Estimated by a model fitted to DFT

Calculations on Cd on Hf's site next to a vacancy of O in HfO2 (Pca21) with estimated HSE06 hybrid DFT (remark: shallow levels aren't counted) yield a transition level above valence band (-2/-4) of 5.68 eV.
Calculations on In on Si's site next to a vacancy of Si in 4H-SiC (P63mc) with estimated HSE06 hybrid DFT yield a binding energy (positive if they attract) (In_Si(-1) + v_Si(-3) → In_Si–v_Si(-4)) of -0.91 eV.